These calculated values have been blurred a little, so none is exact

Compound; Symmetry; Case; Functional; Remark; Result
ordered zinc-blende InGaAs2; P-4m2, no. 115; migration of the magnesium interstitial, q = +2; approximate HSE; -; migration barrier within the (0 0 1) plane 0.85 eV
bixbyite indium oxide; Ia-3, no. 206; migration of the vanadium interstitial, q = +5; approximate r²SCAN; -; migration barrier in all three dimensions 1.89 eV
SiC; P63mc; Br migration by the interstitial mechanism, 4H, charge -1; approximate r²SCAN; -; migration barrier within the (0 0 1) plane 1 eV
hcp titanium; P63/mmc, no. 194; migration of the oxygen interstitial; approximate r²SCAN; -; migration barrier in all three dimensions 2.02 eV
zinc oxide; -; migration of the tin interstitial, q = +2; approximate r²SCAN; -; migration barrier within the (0 0 1) plane 1.21 eV
tetragonal strontium titanate; I4/mcm, no. 140; migration of the sulfur interstitial, q = +2; approximate r²SCAN; -; migration barrier in all three dimensions 1.48 eV
zinc-blende boron nitride; F-43m, no. 216; migration of the platinum interstitial, q = 0; approximate HSE; -; migration barrier in all three dimensions 3.56 eV
wurtzite beryllium oxide; P63mc, no. 186; migration of the cobalt interstitial, q = +1, unpaired electrons: 2; approximate HSE; -; migration barrier within the (0 0 1) plane 0.86 eV
Al2O3; C2/m; C migration by the vacancy mechanism, θ-phase, on O's site, paired with a vacancy of O, charge -2; approximate r²SCAN; At the highest saddle the closed shell isn't the lowest electronic state; Em along [0 1 0] 4.16 eV
silicon; -; migration of the tungsten interstitial, q = +1, unpaired electrons: 1; approximate r²SCAN; "If the spin changes on the way, to 3 unpaired electrons, the barrier in r2SCAN could be as low as 2.05 eV; If the spin changes on the way, to 3 unpaired electrons, the barrier in HSE06 could be as low as 1.92 eV"; migration barrier in all three dimensions 2.08 eV
WS2; P63/mmc; Cr migration by the interstitial mechanism, bulk 2H, charge +1, unpaired electrons: 5; approximate r²SCAN; -; migration barrier within the (0 0 1) plane 0.93 eV
cuprite cuprous oxide; Pn-3m, no. 224; migration of the gold interstitial, q = +1; approximate r²SCAN; The lowest form's or the saddle's largest moves, in the smaller cell and then in HSE06, add up to over 0.8 Å, so HSE06's value is less sure; migration barrier in all three dimensions 0.52 eV
indium phosphide; -; vacancy-assisted diffusion of substitutional sulfur on phosphorus sites, q = 0; approximate HSE; -; migration barrier in all three dimensions 2.19 eV
TiO2; I41/amd; Mo migration by the interstitial mechanism, anatase, charge +4; approximate r²SCAN; "If the spin changes on the way, to 2 unpaired electrons, the barrier in r2SCAN could be as low as 1.45 eV; If the spin changes on the way, to 2 unpaired electrons, the barrier in HSE06 could be as low as 1.45 eV"; migration barrier in all three dimensions 1.81 eV
zinc-blende boron arsenide; F-43m, no. 216; migration of the chlorine interstitial, q = -1; approximate r²SCAN; -; migration barrier in all three dimensions 0.86 eV
gallium antimonide; -; migration of the chromium interstitial, q = +1, unpaired electrons: 5; approximate r²SCAN; -; migration barrier in all three dimensions 0.73 eV
CdTe; F-43m; Pd migration by the interstitial mechanism, zinc-blende, charge 0; approximate r²SCAN; -; migration barrier in all three dimensions 0.06 eV